- GaSb/InSb on AlSb(001): ML-HSE06+SOC (remark: this method failed a lab check) electron barrier from the first layer into the second -0.1 eV
- Zn$_{0.5}$Hg$_{0.5}$S/Ge heterostructure on InP(001): ML-HSE06+SOC (remark: this method failed a lab check) electron barrier from the first layer into the second 0.3 eV